Predictions of a model fitted to DFT for known or invented materials (not calculations)

ML-DFT-HSE06 predicts that GeN₃P (P2₁) has a magnetic moment of 0.000 μB/atom.
ML-DFT-r2SCAN gives AlFe₂Pt₃ (C2/m) a magnetic moment of 1.176 μB/atom.